Surrogate-model predictions for materials that may not exist

Calculations on La4GeSb2Te in P2/m with ML-GW (G0W0 from HSE06) yield an estimated band gap of 0.20 eV.
With ML-r²SCAN+rVV10, we obtain for CoAl(110) on BaO-ended BaZrO3(001) (cubic perovskite structure) (remark: this method failed a lab check) a separation work of 0.85 J m-2.
Calculations on Mg2BeGa5Co2Ni in P21/m with ML-r2SCAN meta-GGA yield an enthalpy of formation of -0.20 eV per atom.
With ML-r2SCAN meta-GGA, we obtain for orthorhombic Pd1 Sn1 Tm1 in Pnma a plasma energy ħω_p of 3.95 eV.
Calculations on tetragonal Cu4 In3 La6 Ni6 Pb1 in I4/mmm with ML-r2SCAN meta-GGA yield an estimated band gap of 0.00 eV.
With an ML model of a dielectric-dependent hybrid with spin–orbit coupling, we obtain for the LaAl$_{0.5}$Y$_{0.5}$O$_3$–Ca$_{0.5}$Pb$_{0.5}$ZrO$_3$ heterointerface (substrate: LaInO$_3$(001)) (remark: this method failed a lab check) a valence band lineup (first layer measured from the second layer) of -0.91 eV.
Calculations on amorphous Fe49Co37Zr14 with ML-r2SCAN meta-GGA (remark: a learned potential made the glass) yield a ρ of 7.90 g/cc.
With ML-r²SCAN+D3, we obtain for amorphous Si26Ga7Sb8Te24Se35 (remark: a learned potential made the glass) a ΔE$_{form}$ of -0.22 eV per atom.
Calculations on tetragonal F7 Fe1 Zr1 in P4$_2$/n with ML-r²SCAN+U yield a CBM effective mass of 36 m₀.
Calculations on monolayer PtS2 on Ti(0001) with ML-r²SCAN+rVV10 with HSE06 band edges (remark: this method failed a lab check) yield an electron Schottky barrier of 1.95 eV.
With ML-r2SCAN meta-GGA, we obtain for the (S_Ni + Ni_S) defect complex in cubic Cr1 Ni3 S4 in P-43m (charge: 0) an antisite pair formation energy (nearby sites) of 3.28 eV.
With ML-r2SCAN meta-GGA, we obtain for Ba3MgSb2O9 in P-1 a static dielectric constant of 17.0.
Calculations on amorphous SiO$_2$/HfO$_2$ with a mixed-oxide dipole layer (75% Pa, 25% Mo) with ML-r2SCAN meta-GGA (remark: a learned potential made the glass; this method failed a lab check; the HfO2 is largely crystalline) yield a ΔV$_{th}$ of -0.260 V.
Calculations on amorphous Zr–Nb–Sn–O (18.2 at.% Zr, 8.6 at.% Nb, 5.1 at.% Sn and 68.1 at.% O) with ML-r²SCAN with HSE06's shift (remark: a learned potential made the glass; this method failed a lab check) yield an estimated Tauc band gap of 4.29 eV.
Calculations on orthorhombic iron diselenide (101) on top of rhombohedral antimony telluride (0001) with ML-r²SCAN+rVV10 (remark: this method failed a lab check) yield an ideal work of separation (W$_{sep}$) of 0.37 J m-2.
With ML-r²SCAN with HSE06 band edges, we obtain for the PdCu$_3$/gallium nitride (0001) interface (remark: this method failed a lab check) an electron Schottky barrier of 1.26 eV.